Estimated by a model fitted to DFT

Fd-3m YPt2(110) on Ia-3 Y2O3(110) was studied in ML-predicted r²SCAN+rVV10 (remark: this method failed a lab check: work of separation), where its ideal work of separation (W_sep) equals 1.84 J/m^2. Within ML-predicted r²SCAN+rVV10, Fe(111) [Im-3m]/Cu3Al(021) [Pmmn] is found to have an ideal work of separation (W_sep) of 3.41 J/m^2. Within ML-predicted r²SCAN+rVV10, Ni3Sn4(001) [C2/m]/Be(10-11) [P63/mmc] is found to have an ideal work of separation (W_sep) of 2.34 J/m^2. Within ML-predicted r²SCAN+rVV10, CeO2(111) [Fm-3m]/Er2O2Se(0001) [P-3m1] is found to have an ideal work of separation (W_sep) of 2.13 J/m^2. Within ML-predicted r²SCAN+rVV10, Ta(110) [Im-3m]/ZrN(100) [Fm-3m] is found to have an ideal work of separation (W_sep) of 3.3 J/m^2. TmTl(111) [Pm-3m]/TaNi2(110) [I4/mmm] was studied in ML-predicted r²SCAN+rVV10, where its ideal work of separation (W_sep) equals 2.98 J/m^2. CuS(0001) [P63/mmc]/LaTe(100) [Fm-3m] was studied in ML-predicted r²SCAN+rVV10, where its ideal work of separation (W_sep) equals 2.19 J/m^2. Within ML-predicted r²SCAN+rVV10, P6/mmm YB2(10-11) on Pm-3m TlCl(110) (remark: this method failed a lab check: work of separation) is found to have an ideal work of separation (W_sep) of 1.07 J/m^2.